Values estimated by a neural network for possibly hypothetical materials (not first-principles results)

Compound & Symmetry & System & Functional & Remark & Transition level ε(0/-1) measured from the VBM [eV] \\
\hline
K2Rb2Po2PbSe9 & Cm, No. 8 & substitutional Na impurity at the K site & ML-r²SCAN with HSE06 band edges & further charges may be stable & 1.18 \\